Estimated by a model fitted to DFT

* monoclinic ZrO2 (P21/c), Sc_Zr-C_i complex: ML-estimated HSE06 binding energy (positive if they attract) (between neutral defects) 3.12 eV
* wurtzite ZnO, substitutional C on the O site next to Mg occupying one Zn site: ML-HSE06 binding energy in the neutral charge state -0.35 eV
* zinc-blende GaAs, Cu on Ga's site next to Ge on Ga's site: ML-predicted HSE06 energy lowering upon pairing, Cu_Ga(-2) + Ge_Ga(+1) → Cu_Ga–Ge_Ga(-1) 0.58 eV
* zinc-blende AlAs, Se_As-Zn_Al pair: ML-predicted HSE06 binding energy of the complex formed via Se_As(+1) + Zn_Al(-1) → Se_As–Zn_Al(0) 0.63 eV
* β-Ga2O3, B on Ga's site next to In on Ga's site: estimated HSE06 pair binding energy (B_Ga(+1) + In_Ga(0) → B_Ga–In_Ga(+1)) 0.16 eV
* diamond-cubic Ge (Fd-3m), 1NN complex of substitutional Sn on the Ge site with Zn on the Ge sublattice: ML-estimated HSE06 binding energy of the pair in charge state -2 -0.08 eV
* 2H-MoS2 (P63/mmc), Ga replacing a Mo atom next to a Ta_Mo substitution: ML-predicted HSE06 complex binding energy for total charge -2 -0.44 eV
* monoclinic HfO2, As on Hf's site next to Be on Hf's site: surrogate HSE06 defect-pair binding energy for As_Hf(+1) + Be_Hf(-2) → As_Hf–Be_Hf(-1) 0.97 eV
* HfZrO4 (Pc), W atom occupying a Zr site next to a N_i interstitial, an ordered alloy: ML-estimated HSE06 binding energy of the pair in charge state +4 -0.29 eV
* 2H-WSe2 (P63/mmc), Si_W substitutional defect next to the Sc_W substitutional defect: surrogate HSE06 fixed-charge binding energy (q = -3) -0.45 eV
* fluorite CeO2, V_O vacancy beside gallium at a cerium site: ML-predicted HSE06 binding energy (attraction positive) for Ga_Ce(0) + v_O(+2) → Ga_Ce–v_O(+2) 0.84 eV
* diamond cubic Si (Fd-3m), Ni_i interstitial beside an extra, interstitial H atom: ML-estimated HSE06 E_B (neutral) 0.45 eV